Approximate values from a learned model for known or invented materials.

We ran ML-r2SCAN+rVV10 on rhombohedral I5H16RhO3Cl6 (R32, No. 155) and found that its effective mass of a hole (m*h) is 5.0 m_e. We ran ML-r2SCAN+rVV10 on orthorhombic CuLa3As2Te2 (Fdd2, No. 43) and found that its effective mass of a hole (m*h) is 0.71 m_e. We ran ML-r2SCAN+U+rVV10 on monoclinic VAlMn4I7Cl4 (P2/m, No. 10) and found that its effective mass of a hole (m*h) is 4.3 m_e. We ran ML-r2SCAN on YHo2ErS6 (I4122) and found that its effective mass of a hole (m*h) is 0.86 m_e. When triclinic C7H12INO (P-1, No. 2) is calculated with ML-r2SCAN+rVV10, the effective mass of a hole (m*h) is 6.1 m_e. We ran ML-r2SCAN on CaMg2As2O8 (R-3) and found that its effective mass of a hole (m*h) is 4.9 m_e. When trigonal K2FrBr3 (P-3m1, No. 164) is calculated with ML-r2SCAN+rVV10, the effective mass of a hole (m*h) is 3.4 m_e. We ran ML-r2SCAN on monoclinic KBO2 (Cm, No. 8) and found that its effective mass of a hole (m*h) is 4.7 m_e. We ran ML-r2SCAN+U+rVV10 on Cs6MnMo2CCl18 (P-1) and found that its effective mass of a hole (m*h) is 8.1 m_e. We ran ML-HSE06 + SOC on K22Pr3Sb3P4S14 (Cm) and found that its effective mass of a hole (m*h) is 5.6 m_e. We ran ML-r2SCAN+U+rVV10 on tetragonal VRb2Cl6 (I4/mmm, No. 139) and found that its effective mass of a hole (m*h) is 4.1 m_e. We ran ML-r2SCAN on tetragonal WNa3O3N (P42/m, No. 84) and found that its effective mass of a hole (m*h) is 15.7 m_e. We ran ML-r2SCAN on K3Rb3Ni2O5 (Cm) and found that its effective mass of a hole (m*h) is 32.0 m_e. We ran ML-HSE06 + SOC on Ba4Bi2O (I4mm) and found that its effective mass of a hole (m*h) is 0.239 m_e. We ran ML-r2SCAN on monoclinic GaSe3O9 (Cc, No. 9) and found that its effective mass of a hole (m*h) is 11.0 m_e. We ran ML-r2SCAN on orthorhombic CuCd2AsO5 (Pmm2, No. 25) and found that its effective mass of a hole (m*h) is 2.67 m_e. We ran ML-r2SCAN+rVV10 on cubic TcK2Cl6 (Fm-3m, No. 225) and found that its effective mass of a hole (m*h) is 2.40 m_e. When orthorhombic Bi2LaRb3 (Ibam, No. 72) is calculated with ML-r2SCAN+rVV10, the effective mass of a hole (m*h) is 1.14 m_e. We ran ML-r2SCAN on monoclinic HfNa2GeO4 (P2/m, No. 10) and found that its effective mass of a hole (m*h) is 0.88 m_e. We ran ML-r2SCAN on tetragonal NiSr2Ge2O7 (P-421m, No. 113) and found that its effective mass of a hole (m*h) is 13.6 m_e. When orthorhombic InMgCl3 (Pnma, No. 62) is calculated with ML-r2SCAN+rVV10, the effective mass of a hole (m*h) is 1.21 m_e. When CaCd3At2F6 (P63/m) is calculated with ML-r2SCAN+rVV10, the effective mass of a hole (m*h) is 1.39 m_e. We ran ML-r2SCAN+rVV10 on NaYS2 (R-3m) and found that its effective mass of a hole (m*h) is 1.04 m_e. We ran ML-r2SCAN+U on CoPtGa2O6 (P-1) and found that its effective mass of a hole (m*h) is 6.2 m_e.